Crystal; Space group; System; Method; Remark; Result
elemental bismuth (Bi); R-3m, #166; dilute-limit Ru incorporation; ML-r2SCAN+rVV10; -; enthalpy of solution from the pure element 2.4 eV
Re2P on F-terminated diamond(001); -; -; ML-r2SCAN with HSE06 band edges; this method failed a lab check; ΦBn 1.8 eV
molybdenum (Mo); -; dilute-limit Ni incorporation; ML-r²SCAN; -; enthalpy of solution from the pure element 0.9 eV
a-Se0.51Sb0.21S0.18Ga0.1; -; -; ML-r2SCAN+D3; a learned potential made the glass; estimated bandgap without tail states 1.2 eV
Ga contact to BP(110); -; -; ML-r²SCAN; -; specific interfacial energy 1.4 J m⁻²
Cs4Na3S3Cl4F9; P1; -; ML-r²SCAN; -; heat of formation -2.2 eV atom⁻¹
AlCr2VO6; R3; -; ML-r2SCAN+U and HSE06; -; ε_inf 4.6
amorphous Hf44Co28Al15Si13 oxynitride with 23% N; -; -; ML-r²SCAN; a learned potential made the glass; εs 16